Machine-learning estimates, not calculations

estimated r2SCAN+rVV10 run on tetragonal TiH2(101) grown on orthorhombic Ni3B(001) finished: work of interfacial separation = 3.5 J/m²
estimated r2SCAN+rVV10 run on hexagonal BN(0001) grown on rhombohedral MgPdF6(0001) finished: work of interfacial separation = 0.7 J/m²